Estimates, from a fitted model

# ML-estimated bandgap [eV]; ML-estimated polycrystalline bulk modulus [GPa]; ML-estimated volume per atom [Å³]; ML-estimated melting point [K]; ML-estimated thermal conductivity k [W/m·K]
Cs2TiCu6S5Cl8: 1.56 28 23 769 0.63
SnIn2Na2Se6: 2.20 20 29 886 0.99
SrAgP3O9: 5.05 59 13.5 1105 1.17
Ir0.9Os0.1Se2: 0.68 110 19.3 1467 4.19
MgSr2Sb2: 1.20 35 33 1402 1.15
CuGaNaSiO5: 3.23 110 11.5 1461 3.89
Fe3Rb2Si2Se8: 1.46 22 27 1106 1.22
Ti2Sm2Se2O5: 1.25 110 16.0 1861 2.52
SrBiAgSe3: 0.90 43 27 1145 0.438
Cs0.5Rb0.5Tl0.84Cl3: 2.70 15 32 623 0.447
CsInSn1.9Ge0.1S6: 2.54 23 28 1074 0.82
NaGa0.2In0.8SnS4: 2.52 24 26 949 1.32
La2Sc0.4Y0.6TiO6: 1.03 140 13.5 2350 2.02
TlPb0.75Sn0.25Cl3: 3.32 23 29 616 0.291
Bi2GeTe3: 0.16 39 31 809 0.67
Sr2Ni0.98Mg0.02WO6: 3.19 150 12.2 2200 3.00
WAgO4: 2.02 90 12.8 1196 2.78
PbTe0.5Se0.07S0.28O0.15: 0.53 42 29 1066 0.64
Zn0.98Fe0.02O: 3.33 140 12.0 2076 23.6
RuTi2NaO6: 0.92 190 10.5 1629 3.18
Sn0.6Al0.4O2: 4.40 220 10.7 1950 27.5
CsIn0.94Sb0.06Se2: 2.52 18 36 1068 0.56
ScIn6AsSe13: 1.46 34 27 1093 0.66
In0.3Al0.7N: 3.69 180 11.7 2210 19.8